Surrogate-model predictions

- diamond cubic Si [Fd-3m], Mn interstitial immediately neighbouring a single C interstitial: surrogate HSE06 (remark: shallow levels aren't counted) transition level above valence band (+1/0) 0.84 eV
- HfSiO4, Mn interstitial carrying total charge 0, zircon-type: ML-estimated HSE06 long-range migration barrier 0.6 eV
- GaN [P63mc], +3 state of Mn atom at an interstitial site, wurtzite: estimated r2SCAN migration barrier 1.33 eV
- InGaZnO4 [P2/m], nearest-neighbor pair of germanium on the zinc site and fluorine substituting for oxygen, an ordered alloy: ML-HSE06 (remark: shallow levels aren't counted) transition level for +3/+1 relative to the VBM 2.76 eV
- ZrO2 [P21/c], Ta atom at an interstitial site in the +4 charge state, monoclinic: ML-estimated HSE06 activation energy for migration 2.31 eV
- zinc-blende GaP [F-43m], Re_Ga-F_i complex: ML-HSE06 (remark: shallow levels aren't counted) thermodynamic +1/0 level above the valence band 0.72 eV
- cubic diamond (C), gallium substituting for carbon next to hafnium substituting for carbon: ML-estimated HSE06 (remark: shallow levels aren't counted) CBM-referenced depth of ε(+1/0) 3.54 eV
- BeO [P63mc], P hopping via vacancies, wurtzite, on O's site, paired with a vacancy of O, charge -1: ML-estimated HSE06 kinetic barrier to long-range diffusion 5.49 eV